compound & symmetry & method & result \\
\hline
La-Co-Zn compound La$_4$CoZn$_3$ & #123 & ML-r2SCAN meta-GGA & compression modulus 49 GPa \\
Zn-Al compound ZnAl$_4$ & #139 & ML-r2SCAN meta-GGA & resistivity ρ at 300 K 4.0 μΩ·cm \\